## P-3m1 PtSe2(0001) on Cc Ga2Se3(010)
ML-r2SCAN+rVV10 with HSE06 band edges results
remark: this method failed a lab check
n-type Schottky barrier height: 1.4 eV

## CaHI(001) with a CoSi2(111) overlayer
ML-r2SCAN+rVV10 with HSE06 band edges results
remark: this method failed a lab check
n-type Schottky barrier height: 2.3 eV

## Fm-3m HoTe(100) on F-43m ZnS(111)A
ML-r2SCAN+rVV10 with HSE06 band edges results
remark: this method failed a lab check; 4f levels left out
n-type Schottky barrier height: 0.7 eV

## cubic ZnS(110) with an AuSn(10-11) overlayer
ML-r2SCAN+rVV10 with HSE06 band edges results
remark: this method failed a lab check
n-type Schottky barrier height: 1.7 eV

## SrCl2(110) with a Ta5Si3(110) overlayer
ML-r2SCAN+rVV10 with HSE06 band edges results
remark: this method failed a lab check
n-type Schottky barrier height: 1.8 eV

## P4/mmm MnPt(101) on Ima2 Ca2Ga2O5(010)
ML-r2SCAN+rVV10 with HSE06 band edges results
remark: this method failed a lab check
n-type Schottky barrier height: 1.3 eV

## cubic SrZrO3(100) with a RhSi(100) overlayer
ML-r2SCAN+rVV10 with HSE06 band edges results
remark: this method failed a lab check
n-type Schottky barrier height: 1.8 eV

## I41md TaP(001) on R-3m MgIr2Se4(0001)
ML-r2SCAN+rVV10 with HSE06 band edges results
remark: this method failed a lab check
n-type Schottky barrier height: 0.6 eV

## Ba2In2O5(100) with a Ti2C(100) overlayer
ML-r2SCAN+rVV10 with HSE06 band edges results
remark: this method failed a lab check
n-type Schottky barrier height: -0.1 eV

## La2SiO5(100) with a K(111) overlayer
ML-r2SCAN+rVV10 with HSE06 band edges results
remark: this method failed a lab check
n-type Schottky barrier height: 1.6 eV

## Imm2 Cu2GeTe3(010) on R-3m RbHoO2(10-14)
ML-r2SCAN+rVV10 with HSE06 band edges results
remark: this method failed a lab check; 4f levels left out
n-type Schottky barrier height: 3.2 eV

## Zn2PN3(100) with an Ag(100) overlayer
ML-r2SCAN+rVV10 with HSE06 band edges results
remark: this method failed a lab check
n-type Schottky barrier height: 2.3 eV

## Pm-3n Mo3Ge(100) on R-3c LaAlO3(10-14)
ML-r2SCAN+rVV10 with HSE06 band edges results
remark: this method failed a lab check
n-type Schottky barrier height: 1.3 eV

## CuInS2(101) with a CoSn2(100) overlayer
ML-r2SCAN+rVV10 with HSE06 band edges results
remark: this method failed a lab check
n-type Schottky barrier height: 0.3 eV

## Ba2SnO4(001) with a CoAl(110) overlayer
ML-r2SCAN+rVV10 with HSE06 band edges results
remark: this method failed a lab check
n-type Schottky barrier height: 1.4 eV

## MoSe2(0001) with a ScGe(010) overlayer
ML-r2SCAN+rVV10 with HSE06 band edges results
remark: this method failed a lab check
n-type Schottky barrier height: 0.3 eV

## CuInS2(110) with a ZrC(100) overlayer
ML-r2SCAN+rVV10 with HSE06 band edges results
remark: this method failed a lab check
n-type Schottky barrier height: 0.3 eV

## C2/c Cu6Sn5(100) on Fm-3m CaSe(100)
ML-r2SCAN+rVV10 with HSE06 band edges results
remark: this method failed a lab check
n-type Schottky barrier height: 1.1 eV

## Pnma ZrGe(010) on Fm-3m CdF2(111)
ML-r2SCAN+rVV10 with HSE06 band edges results
remark: this method failed a lab check
n-type Schottky barrier height: 0.2 eV

## GaO2H(100) with a SrGa4(112) overlayer
ML-r2SCAN+rVV10 with HSE06 band edges results
remark: this method failed a lab check
n-type Schottky barrier height: 0.6 eV

## MgAl2O4(100) with a WC(10-10) overlayer, coincidence cell 2
ML-r2SCAN+rVV10 with HSE06 band edges results
remark: this method failed a lab check
n-type Schottky barrier height: 3.1 eV

## ZnGeO3(0001) with a Hf5Si3(10-10) overlayer
ML-r2SCAN+rVV10 with HSE06 band edges results
remark: this method failed a lab check
n-type Schottky barrier height: 0.0 eV

## CaNb2O6(100) with a Ga(100) overlayer
ML-r2SCAN+rVV10 with HSE06 band edges results
remark: this method failed a lab check
n-type Schottky barrier height: 1.8 eV

## Na2Te(111) with an Y3Ge5(001) overlayer
ML-r2SCAN+rVV10 with HSE06 band edges results
remark: this method failed a lab check
n-type Schottky barrier height: 1.0 eV